# Properties predicted by machine learning (not first-principles results)

We ran ML-DFT (r2SCAN) on Pr₂Ti₂PdSeS₄O₇ [C2/c, No. 15] (at 300 kelvin) and found that its κ_lat without phonon-isotope scattering is 2.56 W/m-K.

When La3Sc5O12 [Ia-3d] (at 300 K) is calculated with ML-DFT (r2SCAN), the κ_lat without phonon-isotope scattering is 3.9 W/m-K.

We ran ML-r²SCAN+rVV10 on Mg₂SiO₄ [Pnma, No. 62] and found that its average lattice thermal conductivity κL at 300 K without isotope scattering (Boltzmann transport equation, r2SCAN) is 12.0 W/m-K.

We ran ML-DFT (r2SCAN) on AcZnPO [P4/nmm] (temperature: 300) and found that its average lattice thermal conductivity κL at 300 K without isotope scattering (Boltzmann transport equation, r2SCAN) is 7.7 W/m-K.

When HgNi₂O₄ [Imma, No. 74] (at 300 kelvin) is calculated with ML-r²SCAN+U, the κ_lat without phonon-isotope scattering is 5.6 W/m-K.

When Mg₂GaSbTeSe [P4̄, No. 81] is calculated with ML-r²SCAN+rVV10, the average lattice thermal conductivity κL at 300 K without isotope scattering (Boltzmann transport equation, r2SCAN) is 9.5 W/m-K.

We ran ML-DFT (r2SCAN) on Cs₈Ti₆SiGeB₈O₃₂ [P1̄, No. 2] (at 300 kelvin) and found that its κ_lat without phonon-isotope scattering is 1.17 W/m-K.

We ran ML-r²SCAN+rVV10 on Fr4Ga2Se5O2 [P-1] (at 300 K) and found that its κ_lat without phonon-isotope scattering is 0.43 W/m-K.